Approximate values from a learned model (not calculations)

With ML-HSE06 hybrid DFT, we obtain for Cs2Bi2ZnSe5 in Pnma, No. 62 a predicted band gap of 1.91 eV.
Calculations on Sr5CaMo4O18 in C2, No. 5 with ML-HSE06 hybrid DFT yield a predicted band gap of 4.61 eV.
With ML-DD-RSH-CAM with spin-orbit coupling, we obtain for CaSn3S4 in Pm, No. 6 a predicted band gap of 0.87 eV.
With ML-HSE06 hybrid DFT, we obtain for Na2Pb3HfS6 in C2/m, No. 12 a predicted band gap of 2.08 eV.
Calculations on Cu2CdSiTe2Se2 in Pna21 with ML-DD-r2SCANH with spin-orbit coupling yield a predicted band gap of 1.40 eV.
Calculations on Bi8SbAs7S16O8 in Pnma, No. 62 with ML-DD-r2SCANH with spin-orbit coupling yield a predicted band gap of 1.94 eV.
Calculations on C10H10Cu3N4O12 in P2_1/c, No. 14 with ML-HSE06 hybrid DFT yield a predicted band gap of 3.67 eV.
With ML-DD-r2SCANH with spin-orbit coupling, we obtain for LuMgAlO4 in Pnma, No. 62 a predicted band gap of 7.70 eV.
Calculations on C26H18Cu6MnN10S2 in P-1, No. 2 with ML-HSE06 hybrid DFT yield a predicted band gap of 2.43 eV.
With an ML model of an optimally tuned hybrid, we obtain for Mg(SH)I in P63mc a predicted band gap of 5.44 eV.
With ML-HSE06 hybrid DFT, we obtain for (AsH4)2V(AsH3)Cl5 in P-1 a predicted band gap of 2.96 eV.
With ML-HSE06 hybrid DFT, we obtain for Rb6In3Hg3P10Pt in P21 a predicted band gap of 0.53 eV.
Calculations on calcium titanate (CaTiO3) in Pna2_1, No. 33 with ML-GW (G0W0@r2SCAN) yield a predicted band gap of 4.37 eV.
Calculations on LiCuMgSnS4 in P4/nmm with ML-HSE06 hybrid DFT yield a predicted band gap of 1.81 eV.
Calculations on Rb3TlTiO2F4 in I4mm with ML-DD-r2SCANH with spin-orbit coupling yield a predicted band gap of 4.78 eV.
Calculations on In3Hg3Sb4TeO3 in Pmm2, No. 25 with ML-GW (G0W0@HSE06) yield a predicted band gap of 0.18 eV.